Estimates, from a fitted model

# ML-estimated bandgap [eV]
CeNa0.05K0.95Se4: 1.54
Au0.3B0.7N: 2.61
SrHf0.25Ge0.75O3: 4.89
Hf0.97Mn0.03S2: 2.04
Ge0.3Sn0.7O2: 3.87
Sn0.97Ge0.03S2: 2.21
O0.66Sn0.34: 3.74
silver monohydride (AgH) (Fm-3m): 2.00
Cd0.2Cu0.144In2.256Ag0.4Te4: 0.70
BaSn0.92Ge0.08O3: 3.28
Co(GeP)3: 0.87
Cmc21 GaAlS2Se: 3.12
Sn2SrNa2Se5: 1.81
Tl4InLiS8: 1.73
Cd0.1SZn0.9: 3.39
NiLu2SrO5: 2.44